WSi₂ (101) with a Nb (110) overlayer
functional: ML-r2SCAN+rVV10
remark: this method failed a lab check
work of separation: 4.33 J/m²

TiB (210) with a Pt₃Sn (111) overlayer
functional: ML-r2SCAN+rVV10
remark: this method failed a lab check
work of separation: 3.98 J/m²

Ta-terminated ε-TaN-structured TaN (0001) with a Ce (001) overlayer
functional: ML-r2SCAN+rVV10
remark: this method failed a lab check
work of separation: 3.96 J/m²

AgMg(110) on CuAlO2(01−12) (delafossite structure)
functional: ML-r2SCAN+rVV10
remark: this method failed a lab check
work of separation: 1.10 J/m²

Ce(001) on MoSi-ended Mo5Si3(110) (W5Si3 structure)
functional: ML-r2SCAN+rVV10
remark: this method failed a lab check
work of separation: 3.42 J/m²

B-terminated HfB₂ (0001) with an In (101) overlayer
functional: ML-r2SCAN+rVV10
remark: this method failed a lab check
work of separation: 2.44 J/m²

Mo₂N (101) with an Ir (111) overlayer
functional: ML-r2SCAN+rVV10
remark: this method failed a lab check
work of separation: 4.06 J/m²

Bi(0001) on NiSi2(110) (fluorite structure)
functional: ML-r2SCAN+rVV10
remark: this method failed a lab check
work of separation: 0.74 J/m²

Ru(0001) on VB(101) (CrB structure)
functional: ML-r2SCAN+rVV10
remark: this method failed a lab check
work of separation: 5.04 J/m²

La-terminated La₂SiO₅ (010) with a CoAl (110) overlayer
functional: ML-r2SCAN+rVV10
remark: this method failed a lab check
work of separation: 1.03 J/m²

β-gallia-structured Ga₂O₃ (010) with an AgMg (110) overlayer
functional: ML-r2SCAN+rVV10
remark: this method failed a lab check
work of separation: 2.05 J/m²

W-terminated WC (0001) with a CuPd (110) overlayer
functional: ML-r2SCAN+rVV10
remark: this method failed a lab check
work of separation: 4.67 J/m²

Ti₂N (111) with an Au (001) overlayer
functional: ML-r2SCAN+rVV10
remark: this method failed a lab check
work of separation: 2.93 J/m²

TiO2-terminated SrTiO₃ (001) with an Au (111) overlayer
functional: ML-r2SCAN+rVV10
remark: this method failed a lab check
work of separation: 0.84 J/m²

NiSi (011) with a TiN (001) overlayer
functional: ML-r2SCAN+rVV10
remark: this method failed a lab check
work of separation: 1.67 J/m²

Al-terminated AlB₂ (0001) with a Nb (110) overlayer
functional: ML-r2SCAN+rVV10
remark: this method failed a lab check
work of separation: 4.40 J/m²